compound  functional  remark  result
amorphous Co67Sr25Mg8 oxide  ML-r²SCAN  a learned potential made the glass  DC dielectric constant 12.7
SrTiO$_3$ (100) deposited on Bi$_2$Te$_2$Se (0001)  ML-r2SCAN+rVV10 with HSE06 band edges  -  valence band step from Bi$_2$Te$_2$Se to SrTiO$_3$ -1.25 eV